Calculated results with some random noise added

{"formula": "InGaAs2", "case": "interstitial Ru in charge state +2, ordered zinc-blende", "xc": "approximate HSE06", "remark": "At the highest saddle the closed shell isn't the lowest electronic state; If the spin changes on the way, to 2 unpaired electrons, the barrier in r2SCAN could be as low as 0.74 eV; If the spin changes on the way, to 2 unpaired electrons, the barrier in HSE06 could be as low as 0.81 eV", "diffusion barrier (within the (0 0 1) plane) [eV]": 1.27}
{"formula": "ZrO2", "sg": "P21/c", "case": "F hopping via vacancies, monoclinic, on O's site, paired with a vacancy of O, charge +3", "xc": "approximate r2SCAN", "remark": "The guest and the vacancy have formal charges of one sign, so they may repel, and be kept together only by the definition", "migration energy (within the (1 0 0) plane) [eV]": 1.64}
{"formula": "Al2O3", "case": "substitutional Fe on the Al sublattice diffusing with a Al vacancy [-3], θ-phase, unpaired electrons: 5", "xc": "approximate r2SCAN", "energy barrier for diffusion (excluding formation) (along [0 1 0]) [eV]": 2.94}
{"formula": "BAs", "sg": "F-43m", "case": "migration of interstitial Ta, zinc-blende, charge 0, unpaired electrons: 1", "xc": "approximate r2SCAN", "activation energy for migration (in all three dimensions) [eV]": 3.13}